Surrogate-model predictions

I4/mcm Co2B(101) on Im-3m Cr(100) by ML-predicted r2SCAN+rVV10 => ideal work of separation (W<sub>sep</sub>) 3.95 J/m²
Pm-3m ScPt(110) on F-43m ZnTe(110) by ML-predicted r2SCAN+rVV10 (remark: this method failed a lab check: work of separation) => ideal work of separation (W<sub>sep</sub>) 1.14 J/m²
P4/nmm Ta2Se(001) on I-42d AgInS2(110) by ML-predicted r2SCAN+rVV10 (remark: this method failed a lab check: work of separation) => ideal work of separation (W<sub>sep</sub>) 0.37 J/m²
orthorhombic BiNbO<sub>4</sub>(010) on an orthorhombic SrZnO<sub>2</sub>(001) substrate by ML-predicted r2SCAN+rVV10 => ideal work of separation (W<sub>sep</sub>) 0.57 J/m²
cubic Ti<sub>2</sub>C(111) on a 6H SiC(0001)A substrate by ML-predicted r2SCAN+rVV10 (remark: this method failed a lab check: work of separation) => ideal work of separation (W<sub>sep</sub>) 5.58 J/m²
AlF<sub>3</sub>(11−20) (rhombohedral trifluoride type) covered by Pt(111) by ML-predicted r2SCAN+rVV10 (remark: this method failed a lab check: a work of adhesion's change between two substrates) => separation work 0.32 J/m²
Fm-3m MgS(100) on Fm-3m SrS(100) by ML-predicted r2SCAN+rVV10 => ideal work of separation (W<sub>sep</sub>) 0.42 J/m²
C2/m As2Te3(001) on P21/c Ba2Bi2O5(100) by ML-predicted r2SCAN+rVV10 => ideal work of separation (W<sub>sep</sub>) 0.51 J/m²